Please note that all values here are machine-learned estimates of the indicated method's results, not actual calculations or measurements. Some random noise has been added.

ML-r2SCAN puts the segregation energy per dopant atom for Ge occupying one Si site at the plane of contact between YIn3 and Si(110) (remark: an idealized interface) at -0.13 eV.
When an extra Hf atom between lattice sites in the interfacial region of Mo3Ge/Ge(111) (remark: an idealized interface) is treated with ML-r2SCAN, the energy of segregation (dopant at the optimal interface site minus dopant in the semiconductor) is about -2.2 eV.
With the ML-r2SCAN functional, the segregation energy per atom (most stable interface position minus a position inside the semiconductor) for the S_i defect at the plane of contact between Au and Ge(001) (remark: an idealized interface) works out to -1.0 eV.
The table lists the ML-r2SCAN interface segregation energy for a substitutional Te atom at the interface of Si(001) with an overlayer of Zr3In (remark: an idealized interface) as -2.9 eV.
The entry for an interface between ScB12 and Si(001) containing Mg at a site normally held by Si (remark: an idealized interface) records the ML-r2SCAN segregation energy (final minus initial energy as the dopant leaves the semiconductor interior for the best interface site) as -3.1 eV.
